Properties predicted by machine learning for possibly hypothetical materials (not simulated directly):

When PbSnO3/KTa0.5Nb0.5O3 on BiGaO3(001) is calculated with an ML model of a dielectric-dependent hybrid + spin-orbit coupling (remark: this method failed a lab check), the conduction band offset (KTa0.5Nb0.5O3 relative to PbSnO3) is -0.51 eV.
We ran ML-r2SCAN+rVV10 on glassy Al21.1Ge6.5Ti5.4Nb3.3O63.7 (remark: a learned potential made the glass) and found that its mass density (ρ) is 3.76 g cm⁻³.
When a neutral Na vacancy in NaBC (space group P63/mmc) (Na-rich) is calculated with ML-DFT-r2SCAN, the E_form is 1.13 eV.
When TiTa4Mn5 (space group P4/mmm) is calculated with ML-DFT-r2SCAN, the shear modulus is 116 GPa.
When Pm-3m CsAu(110) on P3121 GeO2(10-10) is calculated with ML-r2SCAN+rVV10 with HSE06 band edges, the valence band offset (CsAu relative to GeO2) is 3.59 eV.
When the (1 0 0) surface plane of ordered V3As0.4P0.6 (space group P4/mnc) is calculated with ML-DFT-r2SCAN, the ΔE_H2O* (r2SCAN) is -1.17 eV.
We ran ML-DFT-r2SCAN on ordered Sr0.6Ca0.4O (space group P4/nmm) and found that its ε_elec from r2SCAN is 3.52.
When the interface of Ba0.5Sr0.5Sn0.25Ti0.75O3 with Sr0.5Ca0.5Sn0.5Ti0.5O3 on a (001) SrTiO3 substrate is calculated with an ML model of a dielectric-dependent hybrid + spin-orbit coupling (remark: this method failed a lab check), the valence band offset (Ba0.5Sr0.5Sn0.25Ti0.75O3 relative to Sr0.5Ca0.5Sn0.5Ti0.5O3) is 0.48 eV.
We ran ML-r2SCAN+U and HSE06 on BaNi(MoO4)2 (space group C2/m) and found that its high-frequency relative permittivity is 3.30.
When RbLa7Sc7NiO23 (space group P-1) is calculated with ML-DFT-HSE06, the high-frequency relative permittivity is 4.41.
We ran ML-r2SCAN+rVV10 on a-Ge34Se57Sn9 (remark: a learned potential made the glass) and found that its elastic modulus is 23.7 GPa.
We ran ML-RPBE on the (1 1 -1) surface plane of LiNi31Si8P12 (space group Pm) and found that its adsorption energy of atomic hydrogen at the GGA-RPBE level is -0.46 eV.
We ran ML-DFT-r2SCAN on a dilute Ag solute in beta-W and found that its solution energy relative to the elemental solute is 2.36 eV.
When the NbC(100)/1L-ZrS2 contact is calculated with ML-r2SCAN+rVV10 with HSE06 band edges (remark: this method failed a lab check), the ΦBn is 0.31 eV.
We ran an ML model of a dielectric-dependent hybrid + spin-orbit coupling on the interface of β-Al1.25In0.25Ga0.5O3 with β-Al0.5In0.25Ga1.25O3 on a (010) β-Al0.5Ga1.5O3 substrate (remark: this method failed a lab check) and found that its valence band offset (β-Al1.25In0.25Ga0.5O3 relative to β-Al0.5In0.25Ga1.25O3) is -0.25 eV.
We ran ML-GW (G0W0@r2SCAN) on Na3Li3IClO2 (space group Pm-3m) and found that its predicted energy band gap is 6.01 eV.